Estimated by a model fitted to DFT

1. Mo$_5$Ge$_3$(110) (I4/mcm) grown on GeSe(100) (Pnma): estimated r2SCAN+rVV10 (remark: this method failed a lab check: work of separation) interfacial work of separation 1.9 J/m²